Estimates for ideal, clean interfaces

Fm-3m Ir2P (100)/R-3m CaUO4 (01-12) interface | estimated r2SCAN+rVV10 (remark: this method failed a lab check: work of separation) | ideal work of separation (W_sep): 1.68 J/m2
P-6m2 WC (11-20)/P63/mmc Cd (10-10) interface | estimated r2SCAN+rVV10 | ideal work of separation (W_sep): 2.33 J/m2
R3m NiS (11-20)/I4/mcm W2B (211) interface | estimated r2SCAN+rVV10 | ideal work of separation (W_sep): 3.17 J/m2
Pm-3m Sr3SnO (110)/Pnnm PtGe2 (110) interface | estimated r2SCAN+rVV10 | ideal work of separation (W_sep): 1.46 J/m2
Pm-3m CuAu3 (100)/I4/mcm Hf2Si (001) interface | estimated r2SCAN+rVV10 | ideal work of separation (W_sep): 4.35 J/m2
Zn (0001) in contact with Nb2C (0001) | estimated r2SCAN+rVV10 (remark: this method has passed no lab check, and failed one on pairs that react) | separation work: 3.39 J/m2
Pnma SrRuO3 (010)/P6/mmm LaCu2 (10-11) interface | estimated r2SCAN+rVV10 | ideal work of separation (W_sep): 3.88 J/m2
P42/mnm RuIn3 (101)/F-43m LiZnP (110) interface | estimated r2SCAN+rVV10 | ideal work of separation (W_sep): 1.21 J/m2
P63/mmc Ti2AlN(0001) on Fm-3m SrF2(110) | estimated r2SCAN+rVV10 (remark: this method failed a lab check: work of separation) | ideal work of separation (W_sep): 0.62 J/m2
Im-3m Cs (100)/Fd-3m LaRh2 (100) interface | estimated r2SCAN+rVV10 | ideal work of separation (W_sep): 0.96 J/m2
P63/mmc Ti2AlC (0001)/Pm-3m NiAl (110) interface | estimated r2SCAN+rVV10 | ideal work of separation (W_sep): 4.22 J/m2
Pm-3m ScPd3 (100)/Fm-3m HoTe (100) interface | estimated r2SCAN+rVV10 | ideal work of separation (W_sep): 2.41 J/m2